* KNbO3/AgNbO3 heterojunction, pseudomorphic on LaGa0.5Y0.5O3(001): an ML model of a dielectric-dependent hybrid + SOC (remark: this method failed a lab check) valence band offset Ev(first layer) − Ev(second layer) -0.55 eV
* PbHfO3/SrZr0.5Sn0.5O3 heterojunction, pseudomorphic on BaSnO3(001): an ML model of a dielectric-dependent hybrid + SOC (remark: this method failed a lab check) valence band offset Ev(first layer) − Ev(second layer) 1.31 eV
* KTaO3/Ba0.5Pb0.5SnO3 heterojunction, pseudomorphic on SrTiO3(001): an ML model of a dielectric-dependent hybrid + SOC (remark: this method failed a lab check) valence band offset Ev(first layer) − Ev(second layer) -0.48 eV
* β-Al1.25In0.5Ga0.25O3/β-Ga2O3 heterojunction, pseudomorphic on β-Al0.5In0.5GaO3(010): an ML model of a dielectric-dependent hybrid + SOC (remark: this method failed a lab check) valence band offset Ev(first layer) − Ev(second layer) -0.20 eV
* NaSbO3/CaHfO3 heterojunction, pseudomorphic on Y0.5Bi0.5Sc0.5Lu0.5O3(001): an ML model of a dielectric-dependent hybrid + SOC (remark: this method failed a lab check) valence band offset Ev(first layer) − Ev(second layer) -0.24 eV
* NaSbO3/SrGeO3 heterojunction, pseudomorphic on KTaO3(001): an ML model of a dielectric-dependent hybrid + SOC (remark: this method failed a lab check) valence band offset Ev(first layer) − Ev(second layer) -0.79 eV
* β-Al0.25In0.5Ga1.25O3/β-(Al0.375Ga0.625)2O3 heterojunction, pseudomorphic on β-Al1.5Ga0.5O3(010): an ML model of a dielectric-dependent hybrid + SOC (remark: this method failed a lab check) valence band offset Ev(first layer) − Ev(second layer) 0.23 eV
* β-Al0.5In0.5GaO3/β-Al0.25Ga1.75O3 on β-Al0.5Ga1.5O3(010): an ML model of a dielectric-dependent hybrid + SOC (remark: this method failed a lab check) valence band offset Ev(first layer) − Ev(second layer) 0.23 eV
* β-(Al0.375Ga0.625)2O3/β-(Al0.625Ga0.375)2O3 heterojunction, pseudomorphic on β-Al1.5Ga0.5O3(010): an ML model of a dielectric-dependent hybrid + SOC (remark: this method failed a lab check) valence band offset Ev(first layer) − Ev(second layer) 0.10 eV
* LaScO3/PbTiO3 on KNbO3(001): an ML model of a dielectric-dependent hybrid + SOC (remark: this method failed a lab check) valence band offset Ev(first layer) − Ev(second layer) -1.10 eV
* Ba0.5Pb0.5TiO3/BiAlO3 heterojunction, pseudomorphic on Sr0.5Ca0.5TiO3(001): an ML model of a dielectric-dependent hybrid + SOC (remark: this method failed a lab check) valence band offset Ev(first layer) − Ev(second layer) 0.44 eV
* β-(Al0.375Ga0.625)2O3/β-Al1.5In0.25Ga0.25O3 heterojunction, pseudomorphic on β-AlGaO3(010): an ML model of a dielectric-dependent hybrid + SOC (remark: this method failed a lab check) valence band offset Ev(first layer) − Ev(second layer) 0.21 eV
* β-Al1.25In0.25Ga0.5O3/β-AlIn0.5Ga0.5O3 heterojunction, pseudomorphic on β-Al0.75Ga1.25O3(010): an ML model of a dielectric-dependent hybrid + SOC (remark: this method failed a lab check) valence band offset Ev(first layer) − Ev(second layer) -0.13 eV
* Ca0.5Pb0.5Zr0.75Sn0.25O3/SrSn0.25Ti0.75O3 heterojunction, pseudomorphic on BiInO3(001): an ML model of a dielectric-dependent hybrid + SOC (remark: this method failed a lab check) valence band offset Ev(first layer) − Ev(second layer) 0.69 eV
* KTaO3/SrSnO3 heterojunction, pseudomorphic on PbSnO3(001): an ML model of a dielectric-dependent hybrid + SOC (remark: this method failed a lab check) valence band offset Ev(first layer) − Ev(second layer) 0.56 eV
* K0.5Na0.5TaO3/AgSbO3 heterojunction, pseudomorphic on SrTiO3(001): an ML model of a dielectric-dependent hybrid + SOC (remark: this method failed a lab check) valence band offset Ev(first layer) − Ev(second layer) -0.88 eV
* BaSnO3/CaHfO3 heterojunction, pseudomorphic on SrHf0.75Ti0.25O3(001): an ML model of a dielectric-dependent hybrid + SOC (remark: this method failed a lab check) valence band offset Ev(first layer) − Ev(second layer) -0.28 eV
* KTaO3/PbSnO3 on Ca0.5Pb0.5TiO3(001): an ML model of a dielectric-dependent hybrid + SOC (remark: this method failed a lab check) valence band offset Ev(first layer) − Ev(second layer) -0.79 eV
* NaSbO3/CaHfO3 on SrTiO3(001): an ML model of a dielectric-dependent hybrid + SOC (remark: this method failed a lab check) valence band offset Ev(first layer) − Ev(second layer) -0.59 eV
* β-(Al0.375Ga0.625)2O3/β-(Al0.75Ga0.25)2O3 heterojunction, pseudomorphic on β-Al0.5Ga1.5O3(010): an ML model of a dielectric-dependent hybrid + SOC (remark: this method failed a lab check) valence band offset Ev(first layer) − Ev(second layer) 0.15 eV
* β-In0.5Ga1.5O3/β-Al0.75In0.25GaO3 on β-AlGaO3(001): an ML model of a dielectric-dependent hybrid + SOC (remark: this method failed a lab check) valence band offset Ev(first layer) − Ev(second layer) 0.19 eV
* SrHfO3/CaSnO3 on AgNbO3(001): an ML model of a dielectric-dependent hybrid + SOC (remark: this method failed a lab check) valence band offset Ev(first layer) − Ev(second layer) 0.36 eV
* SrZrO3/KTa0.25Sb0.75O3 heterojunction, pseudomorphic on GdScO3(001): an ML model of a dielectric-dependent hybrid + SOC (remark: this method failed a lab check) valence band offset Ev(first layer) − Ev(second layer) 0.17 eV
* β-(In0.125Ga0.875)2O3/β-AlIn0.5Ga0.5O3 heterojunction, pseudomorphic on β-Al0.5Ga1.5O3(−201): an ML model of a dielectric-dependent hybrid + SOC (remark: this method failed a lab check) valence band offset Ev(first layer) − Ev(second layer) -0.09 eV
* SrZr0.5Sn0.5O3/Ba0.5Ca0.5Zr0.25Hf0.75O3 on NaTa0.25Nb0.75O3(001): an ML model of a dielectric-dependent hybrid + SOC (remark: this method failed a lab check) valence band offset Ev(first layer) − Ev(second layer) -0.23 eV
* NaSbO3/LaScO3 heterojunction, pseudomorphic on YScO3(001): an ML model of a dielectric-dependent hybrid + SOC (remark: this method failed a lab check) valence band offset Ev(first layer) − Ev(second layer) -0.78 eV
* La0.5Bi0.5InO3/Sr0.5Pb0.5Zr0.75Sn0.25O3 heterojunction, pseudomorphic on LaScO3(001): an ML model of a dielectric-dependent hybrid + SOC (remark: this method failed a lab check) valence band offset Ev(first layer) − Ev(second layer) 0.00 eV
* β-Al1.25In0.25Ga0.5O3/β-(Al0.75In0.25)2O3 heterojunction, pseudomorphic on β-Al0.5In0.25Ga1.25O3(−201): an ML model of a dielectric-dependent hybrid + SOC (remark: this method failed a lab check) valence band offset Ev(first layer) − Ev(second layer) -0.06 eV
* KNbO3/BiLuO3 heterojunction, pseudomorphic on SrZrO3(001): an ML model of a dielectric-dependent hybrid + SOC (remark: this method failed a lab check) valence band offset Ev(first layer) − Ev(second layer) -0.57 eV
* β-AlGaO3/β-AlIn0.5Ga0.5O3 heterojunction, pseudomorphic on β-Al0.25Ga1.75O3(001): an ML model of a dielectric-dependent hybrid + SOC (remark: this method failed a lab check) valence band offset Ev(first layer) − Ev(second layer) -0.22 eV
* β-Ga2O3/β-AlGaO3 heterojunction, pseudomorphic on β-Al0.5In0.25Ga1.25O3(−201): an ML model of a dielectric-dependent hybrid + SOC (remark: this method failed a lab check) valence band offset Ev(first layer) − Ev(second layer) 0.17 eV
* LaAl0.5Lu0.5O3/KTaO3 on GdScO3(001): an ML model of a dielectric-dependent hybrid + SOC (remark: this method failed a lab check) valence band offset Ev(first layer) − Ev(second layer) 0.35 eV